Estimated by a model fitted to DFT

formula  space group  system  method  remark  result
theta-Al2O3  C2/m  interstitial Cu next to interstitial F  ML-estimated HSE06  shallow levels aren't counted  transition level above valence band (0/-2) 6.41 eV
monoclinic HfO2  -  single Te atom replacing O paired with a single Cu interstitial at nearest-neighbour distance  ML-estimated HSE06  shallow levels aren't counted  thermodynamic charge transition level (+4/+2) from the valence band 1.5 eV
α-quartz SiO2  P3221  K_Si-Na_i complex  estimated HSE06  shallow levels aren't counted  transition level above valence band (+2/+1) 0.39 eV
wurtzite GaN  -  Cl_N substitutional defect and C at a site normally held by Ga side by side  ML-HSE06  shallow levels aren't counted  position of the +1/0 level above the VBM 3.06 eV